A fitted model's guesses for known or invented materials (not calculations).

Compound & Theory & Remark & Electron barrier from the first layer into the second [eV] \\
\hline
junction between In₀.₂₅Ga₀.₇₅P₀.₃₇₅Sb₀.₆₂₅ and InAlAs (In fraction 0.625), (001) orientation, at the in-plane lattice constant of ZnSe & ML-HSE06 with spin–orbit coupling & this method failed a lab check & -0.21 \\
junction between GaAsSb (Sb fraction 0.75) and In₀.₃₁₂₅Al₀.₁₈₇₅Ga₀.₅As, (001) orientation, at the in-plane lattice constant of In₀.₃₁₂₅Ga₀.₆₈₇₅P & ML-HSE06 with spin–orbit coupling & this method failed a lab check & -0.13 \\
junction between In₀.₂₅Al₀.₅₆₂₅Ga₀.₁₈₇₅As and GaPSb (Sb fraction 0.5), (110) orientation, at the in-plane lattice constant of Ge & ML-HSE06 with spin–orbit coupling & this method failed a lab check & 0.04 \\
junction between AlAsP (P fraction 0.9375) and GaP, (001) orientation, at the in-plane lattice constant of AlAs & ML-HSE06 with spin–orbit coupling & this method failed a lab check & 0.30 \\